# Predictions of a model fitted to DFT

crystal  space group  case  method  remark  result
P3121 GaPO4(0001) on P21 AsS2(100)  -  -  ML-r²SCAN+rVV10 with HSE06 band edges  -  VBO (GaPO4 − AsS2) -2.4 eV
Ir5Hf3  Pmmn, no. 59  -  ML-r2SCAN meta-GGA  -  room-temperature resistivity 38 micro-ohm cm
β-Al0.5In0.5GaO3/β-Al0.25Ga1.75O3 heterojunction, (010) orientation, at the in-plane lattice constant of β-Al0.5In0.25Ga1.25O3  -  -  an ML model of a dielectric-dependent hybrid with spin–orbit coupling  this method failed a lab check  CBO (β-Al0.25Ga1.75O3 − β-Al0.5In0.5GaO3) 0.3 eV
Mo14K4N21  P-6, no. 174  -  ML-r2SCAN meta-GGA  -  G-modulus 74 GPa
amorphous Sr50P42Te8 oxide  -  -  ML-r²SCAN+rVV10  a learned potential made the glass  Young's modulus E 47 GPa
lead(111) on top of Si-terminated A15-type trivanadium silicide (111)  -  -  ML-r²SCAN+rVV10  this method failed a lab check  separation work 1.9 J/m²
Hf5Si3 on InAs(001)  -  -  ML-r2SCAN meta-GGA  -  interfacial energy 0.1 J/m²
amorphous Ge13As25S62  -  -  ML-r²SCAN+D3  a learned potential made the glass  estimated band gap excluding tail states 2.3 eV
interface between holmium and zinc sulfide (110)  -  -  ML-r2SCAN meta-GGA  -  interfacial energy -4.3 J/m²
Ga2Ag2Ge4Mo3Au  P4/nmm, no. 129  -  ML-r2SCAN meta-GGA  without LO-TO splitting  ω_max(Γ) 282 cm^-1
W2Mn2ULi4O15  R3, no. 146  temperature: 300  ML-r2SCAN meta-GGA  -  mean κ_lat at 300 K with no phonon–isotope scattering (r2SCAN phonon BTE) 7 W/mK
In0.75Al0.25As0.3125P0.125Sb0.5625/Zn0.4375Cd0.5625Se0.1875S0.8125 on ZnTe(001)  -  -  ML-HSE06 with spin–orbit coupling  this method failed a lab check  CBO (Zn0.4375Cd0.5625Se0.1875S0.8125 − In0.75Al0.25As0.3125P0.125Sb0.5625) -0.2 eV